Approximate values from a learned model for real and hypothetical materials (not calculations):

Compound, Space group, System, Functional, Remark, Result
amorphous Ga2O3 on Ga2AsP, -, -, ML-r²SCAN with hybrid band edges, a learned potential made the glass; this method failed a lab check, electron injection barrier -0.51 eV
rhombohedral As1 Cu1 Mn2, "R3m, rhombohedral", (10-14) surface plane, ML-r2SCAN meta-GGA, -, r²SCAN adsorption energy of OOH 2.92 eV
Sr0.5Ca0.5SnO3/KNbO3 heterojunction (substrate: SrHfO3(001)), -, -, an ML model of a dielectric-dependent hybrid + spin-orbit coupling, this method failed a lab check, valence band offset (first layer relative to the second layer) -0.85 eV
NaV(SO4)2, C2/m, -, ML-r²SCAN+U, -, incompressibility 41.8 GPa